Formula	Space group	Theory	Shear modulus G [GPa]
tetragonal Li₃InPt₂H₁₂	P4̄m2	ML-DFT (r2SCAN)	19.4